Estimated by a model fitted to DFT

compound & functional & ideal work of separation [J m-2] \\
\hline
cubic Si(111)/orthorhombic AlTaO₄(010) & surrogate r2SCAN+rVV10 & 1.33 \\